Machine-learning estimates, not calculations

formula; space group; system; functional; migration barrier [eV]
3C-silicon carbide; No. 216; diffusion of C-site Bi via C vacancies, charge state +2; ML-estimated hybrid DFT (HSE06); 7.03